| Crystal | Space group | Theory | Poisson ratio |
|---|---|---|---|
| barium scandium antimonide (Ba₃Sc₂Sb₄) | C2/m, no. 12 | ML-r2SCAN+rVV10 | 0.286 |
| barium calcium gallium silicide (BaCaGa₂Si₂) | P6₃/mmc, no. 194 | ML-r2SCAN | 0.190 |
| ruthenium cobalt gallium silicide (Ru₄Co₈GaSi₃) | R3̄m, no. 166 | ML-r2SCAN | 0.311 |
| sodium nickel fluoride (Na₃Ni₂F₇) | I4/mmm, no. 139 | ML-r2SCAN+U | 0.305 |